Values estimated by a neural network for known or invented materials (not calculations).

LiBiNpS4 (Imma), interstitial H, in the growth that favours it most by ML-r2SCAN+rVV10 with HSE06 band edges (remark: further charges may be stable) => charge-state -1 formation energy (EF at the VB maximum) 3.1 eV
ordered Ba0.5Ca0.5O (I4_1/amd), O self-interstitial (O_i), in the growth regime where the defect forms most readily by ML-r2SCAN with HSE06 band edges (remark: further charges may be stable) => charge-state -1 formation energy (EF at the VB maximum) 3.5 eV
ordered Mg0.5Hg0.25Zn0.25S (I-42m), Mg monovacancy (V_Mg), in the growth regime where the defect forms most readily by ML-r2SCAN+rVV10 with HSE06 band edges (remark: further charges may be stable) => charge-state -1 formation energy (EF at the VB maximum) 3.5 eV
Sb2Se3 (Pnma), C on Sb's site, in the growth that favours it most by ML-r2SCAN+rVV10 with HSE06 band edges (remark: further charges may be stable) => charge-state -1 formation energy (EF at the VB maximum) 3.2 eV